# Predictions of a model fitted to DFT for materials that may not exist (not first-principles results)

When Li8CrO6 (P63cm) is calculated with ML-r2SCAN+rVV10, the static dielectric constant is 7.9. When CaPtTeO6 (P-31c) is calculated with ML-r²SCAN, the static dielectric constant is 9.1. When SrScZrTaO4N2 (P21) is calculated with ML-HSE, the static dielectric constant is 36.6. We ran ML-r²SCAN on Ge5Si3Ti2O15 (Cm) and found that its static dielectric constant is 11.2. We ran ML-r²SCAN on Ra6ThO8 (Fm-3m) and found that its static dielectric constant is 27.1. We ran ML-r²SCAN on CaHfN2 (I41/amd) and found that its static dielectric constant is 80. We ran ML-r2SCAN and r2SCAN+rVV10 on Sr5Y4Bi6O20 (R-3m) and found that its static dielectric constant is 18.9. We ran ML-r²SCAN on RbGaSe3 (P21/c) and found that its static dielectric constant is 8.8. We ran ML-r2SCAN+U and HSE06 on PbMn2SnO8 (Cmmm) and found that its static dielectric constant is 18.1. When Ba7Zr(GaO3)6 (R-3) is calculated with ML-r²SCAN, the static dielectric constant is 16.8. When Cs2RbSc3Se6O18 (Cmcm) is calculated with ML-r²SCAN, the static dielectric constant is 9.5. We ran ML-r²SCAN on NdMoO4Br (P-1) and found that its static dielectric constant is 10.0.